Estimates from a network trained on simulations for materials that may not exist (not calculations):

[ML-r2SCAN+rVV10] Fm-3m HoTe(100) on Fm-3m NbN(100): work function of HoTe minus that of NbN = 0.19 eV
[ML-r2SCAN+rVV10] P63/mmc Ta2GaC(0001) on Fm-3m Rh(111), fit 3: work function of Ta₂GaC minus that of Rh = -0.14 eV
[ML-r2SCAN+rVV10] bcc Li(110) on top of tetragonal TaP(103), fit 2: work function of Li minus that of TaP = -1.75 eV
[ML-r2SCAN+rVV10] tetragonal Sn(100) on top of β-WP₂(111): work function of Sn minus that of WP₂ = -0.63 eV
[ML-r2SCAN+rVV10] cubic ErSb(100) on top of tetragonal Nb₅Se₄(110): work function of ErSb minus that of Nb₅Se₄ = 0.35 eV
[ML-r2SCAN+rVV10] orthorhombic LaRh(010) on top of CsCl-type YbIn(110): work function of LaRh minus that of YbIn = -0.84 eV
[ML-r2SCAN+rVV10] hexagonal Hf₅Ge₃(101̄0) on top of monoclinic HfTe₃(001): work function of Hf₅Ge₃ minus that of HfTe₃ = -1.17 eV
[ML-r2SCAN+rVV10] P-3m1 Ti2O(01-11) on Pnma ZrPtGe(100): work function of Ti₂O minus that of ZrPtGe = 0.08 eV
[ML-r2SCAN+rVV10] tetragonal VNi₃(112) on top of D88 Ti₅Si₃(101̄0): work function of VNi₃ minus that of Ti₅Si₃ = 1.22 eV
[ML-r2SCAN+rVV10] orthorhombic TiGe₂(010) on top of hexagonal V₂AlC(0001): work function of TiGe₂ minus that of V₂AlC = -0.26 eV
[ML-r2SCAN+rVV10] L10 NbIr(101) on top of tetragonal V₃B₂(100): work function of NbIr minus that of V₃B₂ = 0.53 eV
[ML-r2SCAN+rVV10] Cmcm NiB(010) on P42/mnm RuO2(110): work function of NiB minus that of RuO₂ = -0.35 eV
[ML-r2SCAN+rVV10] Im-3m W(110) on Pm-3m RuAl(100): work function of W minus that of RuAl = 0.51 eV
[ML-r2SCAN+rVV10] cubic ZrB₁₂(111) on top of hexagonal YB₂(101̄1): work function of ZrB₁₂ minus that of YB₂ = 2.62 eV
[ML-r2SCAN+rVV10] rhombohedral SrSn₂As₂(0001) on top of fcc Rh(100), fit 2: work function of SrSn₂As₂ minus that of Rh = -1.42 eV
[ML-r2SCAN+rVV10] L12 HfIr₃(111) on top of hexagonal WN(0001): work function of HfIr₃ minus that of WN = -0.38 eV